Approximate values from a learned model for possibly hypothetical materials (not first-principles results):

Calculations on CaNb on amorphous SiO2 with ML-DFT-r2SCAN (remark: a learned potential made the glass; this method failed a lab check) yield a metal gate effective work function of 3.0 eV.
With ML-DFT-r2SCAN, we obtain for a V₃Pd gate electrode on a-ZrO₂, with 4.5 O/nm² at the interface (remark: a learned potential made the glass; this method failed a lab check) a metal gate effective work function of 4.1 eV.
With ML-DFT-r2SCAN, we obtain for a crystalline HfNbC₂ gate electrode on a-Al₂O₃ (remark: a learned potential made the glass; this method failed a lab check) a metal gate effective work function of 3.9 eV.
With ML-DFT-r2SCAN, we obtain for a ZrGa₃ gate electrode on a-HfO₂ (remark: a learned potential made the glass; this method failed a lab check) a metal gate effective work function of 3.8 eV.
With ML-DFT-r2SCAN, we obtain for a CdAu gate electrode on a-HfO₂ (remark: a learned potential made the glass; this method failed a lab check) a metal gate effective work function of 4.1 eV.
Calculations on a MoIr gate electrode on a-Al₂O₃, with 7 O/nm² at the interface with ML-DFT-r2SCAN (remark: a learned potential made the glass; this method failed a lab check) yield a metal gate effective work function of 5.7 eV.
Calculations on an AgSi gate electrode on a-Al₂O₃ with ML-DFT-r2SCAN (remark: a learned potential made the glass; this method failed a lab check) yield a metal gate effective work function of 4.1 eV.
With ML-DFT-r2SCAN, we obtain for a crystalline Cu₃Pd gate electrode on a-Al₂O₃ (remark: a learned potential made the glass; this method failed a lab check) a metal gate effective work function of 4.8 eV.
Calculations on InAl on amorphous Al2O3 with ML-DFT-r2SCAN (remark: a learned potential made the glass; this method failed a lab check) yield a metal gate effective work function of 3.8 eV.
With ML-DFT-r2SCAN, we obtain for a crystalline ZrTaN₂ gate electrode on a-HfO₂, with 4.5 O/nm² at the interface (remark: a learned potential made the glass; this method failed a lab check) a metal gate effective work function of 4.3 eV.
Calculations on Tc3Pt on amorphous Al2O3 with ML-DFT-r2SCAN (remark: a learned potential made the glass; this method failed a lab check) yield a metal gate effective work function of 4.5 eV.
Calculations on a crystalline HfWC₂ gate electrode on a-HfO₂ with ML-DFT-r2SCAN (remark: a learned potential made the glass; this method failed a lab check) yield a metal gate effective work function of 4.0 eV.
Calculations on Ca3Mn on amorphous ZrO2 with ML-DFT-r2SCAN (remark: a learned potential made the glass; this method failed a lab check) yield a metal gate effective work function of 3.5 eV.
Calculations on a Nb₃Sc gate electrode on a-ZrO₂ with ML-DFT-r2SCAN (remark: a learned potential made the glass; this method failed a lab check) yield a metal gate effective work function of 3.7 eV.
With ML-DFT-r2SCAN, we obtain for a crystalline MoPtN₂ gate electrode on a-ZrO₂ (remark: a learned potential made the glass; this method failed a lab check) a metal gate effective work function of 4.3 eV.
With ML-DFT-r2SCAN, we obtain for a PdRu gate electrode on a-Al₂O₃ (remark: a learned potential made the glass; this method failed a lab check) a metal gate effective work function of 4.7 eV.
With ML-DFT-r2SCAN, we obtain for an Al₃Au gate electrode on a-Al₂O₃ (remark: a learned potential made the glass; this method failed a lab check) a metal gate effective work function of 3.6 eV.
Calculations on Sb3Sr on amorphous Al2O3 with ML-DFT-r2SCAN (remark: a learned potential made the glass; this method failed a lab check) yield a metal gate effective work function of 3.7 eV.
With ML-DFT-r2SCAN, we obtain for a Zr₃Tc gate electrode on a-ZrO₂ (remark: a learned potential made the glass; this method failed a lab check) a metal gate effective work function of 3.7 eV.
Calculations on a Mo₃Ga gate electrode on a-Al₂O₃ with ML-DFT-r2SCAN (remark: a learned potential made the glass; this method failed a lab check) yield a metal gate effective work function of 4.1 eV.
Calculations on a crystalline HfMoC₂ gate electrode on a-SiO₂ with ML-DFT-r2SCAN (remark: a learned potential made the glass; this method failed a lab check) yield a metal gate effective work function of 3.9 eV.
With ML-DFT-r2SCAN, we obtain for TiBe on amorphous ZrO2 (remark: a learned potential made the glass; this method failed a lab check) a metal gate effective work function of 3.8 eV.
With ML-DFT-r2SCAN, we obtain for an AuBe gate electrode on a-ZrO₂, with 4.5 O/nm² at the interface (remark: a learned potential made the glass; this method failed a lab check) a metal gate effective work function of 4.1 eV.
Calculations on largely disordered BaZn on amorphous HfO2 with 7 O/nm² between them with ML-DFT-r2SCAN (remark: a learned potential made the glass; this method failed a lab check) yield a metal gate effective work function of 3.4 eV.